Estimated by a model fitted to DFT

When tetragonal Nb5Si3 (100) on a γ-Ni (100) substrate is calculated with ML-r²SCAN+rVV10, the work of separation (WoS) is 4.9 J m-2.
When cubic LaAlO3 (110) on a trigonal La2O3 (0001) substrate is calculated with ML-r²SCAN+rVV10, the work of separation (WoS) is 1.59 J m-2.
We ran ML-r²SCAN+rVV10 on 3C-Ag (111) on a cubic Si (100) substrate (remark: this method failed a lab check: work of separation) and found that its work of separation (WoS) is 2.04 J m-2.
We ran ML-r²SCAN+rVV10 on ReO3-type ScF3 (100) on a hexagonal MoSe2 (0001) substrate and found that its work of separation (WoS) is 0.23 J m-2.
We ran ML-r²SCAN+rVV10 on tetragonal Pt2Si (100) on a tetragonal PbTiO3 (100) substrate (remark: this method failed a lab check: work of separation) and found that its work of separation (WoS) is 1.25 J m-2.
We ran ML-r²SCAN+rVV10 on FeB-type TiB (101) on a rhombohedral KLuS2 (10-11) substrate (remark: this method failed a lab check: work of separation) and found that its work of separation (WoS) is 1.53 J m-2.
When Pnma ZrPtGe(100) on Pa-3 RuS2(100) is calculated with ML-r²SCAN+rVV10 (remark: this method failed a lab check: work of separation), the work of separation (WoS) is 3.17 J m-2.
When tetragonal Ta3B2 (100) on a CsCl-type YAg (110) substrate is calculated with ML-r²SCAN+rVV10, the work of separation (WoS) is 2.98 J m-2.
When 3C-Ag (110) on a tetragonal LaOF (101) substrate is calculated with ML-r²SCAN+rVV10 (remark: this method failed a lab check: work of separation), the work of separation (WoS) is 0.71 J m-2.
We ran ML-r²SCAN+rVV10 on monoclinic TaAs2 (10-1) on a body-centered cubic Nb (110) substrate and found that its work of separation (WoS) is 3.04 J m-2.
We ran ML-r²SCAN+rVV10 on cubic TaC (100) on a cubic LuRh2 (100) substrate and found that its work of separation (WoS) is 3.3 J m-2.
We ran ML-r²SCAN+rVV10 on body-centered cubic Ra (110) on a tetragonal LuPO4 (100) substrate (remark: this method failed a lab check: work of separation) and found that its work of separation (WoS) is 0.58 J m-2.
When P42/mnm MgH2(100) on C2/m Ga2O3(100) is calculated with ML-r²SCAN+rVV10, the work of separation (WoS) is 1.08 J m-2.
When δ-TaNi3 (100) on an orthorhombic RuP2 (001) substrate is calculated with ML-r²SCAN+rVV10 (remark: this method failed a lab check: work of separation), the work of separation (WoS) is 3.79 J m-2.
We ran ML-r²SCAN+rVV10 on body-centered cubic Nb (100) on a tetragonal Sr4P2O (101) substrate (remark: this method failed a lab check: work of separation) and found that its work of separation (WoS) is 1.5 J m-2.
When NiAs-type RhTe (10-11) on a cubic AgCl (100) substrate is calculated with ML-r²SCAN+rVV10 (remark: this method failed a lab check: work of separation), the work of separation (WoS) is 0.83 J m-2.
We ran ML-r²SCAN+rVV10 on trigonal MgBe2N2 (0001) on a corundum-type Mg4Nb2O9 (0001) substrate and found that its work of separation (WoS) is 1.55 J m-2.
We ran ML-r²SCAN+rVV10 on tetragonal SnO2 (100) on an orthorhombic SrCaGe (001) substrate and found that its work of separation (WoS) is 2.01 J m-2.
When R-3m Sb2Te3(0001) on R-3m RbLuSe2(0001) is calculated with ML-r²SCAN+rVV10, the work of separation (WoS) is 0.31 J m-2.
When D0a Cu3Al (100) on a chalcopyrite MgGeP2 (101) substrate is calculated with ML-r²SCAN+rVV10 (remark: this method failed a lab check: work of separation), the work of separation (WoS) is 1.5 J m-2.
We ran ML-r²SCAN+rVV10 on cubic BaMoO3 (110) on a rhombohedral Zr3O (0001) substrate and found that its work of separation (WoS) is 3.24 J m-2.
When cubic ScB12 (100) on an orthorhombic ZnSiN2 (010) substrate is calculated with ML-r²SCAN+rVV10 (remark: this method failed a lab check: work of separation), the work of separation (WoS) is 3.67 J m-2.
We ran ML-r²SCAN+rVV10 on rhombohedral LaAlO3 (01-12) on a B1 HoN (100) substrate and found that its work of separation (WoS) is 1.07 J m-2.
We ran ML-r²SCAN+rVV10 on B2 HoHg (110) on a tetragonal TiH2 (112) substrate and found that its work of separation (WoS) is 2.08 J m-2.
We ran ML-r²SCAN+rVV10 on orthorhombic Pd3S (001) on a rhombohedral YI3 (0001) substrate (remark: this method failed a lab check: work of separation) and found that its work of separation (WoS) is 0.63 J m-2.
We ran ML-r²SCAN+rVV10 on Fm-3m TiC(100) on Cmcm YSi(001) and found that its work of separation (WoS) is 1.97 J m-2.
When cubic Ca (111) on a trigonal Ge2As2Te5 (0001) substrate is calculated with ML-r²SCAN+rVV10 (remark: this method failed a lab check: work of separation), the work of separation (WoS) is 2.37 J m-2.
We ran ML-r²SCAN+rVV10 on tetragonal CuAu (001) on a rhombohedral B6P (10-11) substrate (remark: this method failed a lab check: work of separation) and found that its work of separation (WoS) is 2.95 J m-2.
When orthorhombic SrCaSi (001) on a cubic Rb2S (111) substrate is calculated with ML-r²SCAN+rVV10, the work of separation (WoS) is 0.44 J m-2.
When C2/m In2Ge2O7(010) on Fm-3m TmN(100) is calculated with ML-r²SCAN+rVV10, the work of separation (WoS) is 1.65 J m-2.
We ran ML-r²SCAN+rVV10 on tetragonal CuAu (101) on a trigonal BaSb2O6 (11-20) substrate (remark: this method failed a lab check: work of separation) and found that its work of separation (WoS) is 1.12 J m-2.
When orthorhombic Pb2OClF (010) on a tetragonal KN3 (112) substrate is calculated with ML-r²SCAN+rVV10, the work of separation (WoS) is 0.29 J m-2.